Machine-learning estimates, not calculations

1. P-4m2 AlInAs2(100) [zincblende (110)] on F-43m CuI(110): ML-r2SCAN+rVV10 work of separation 1.01 J/m²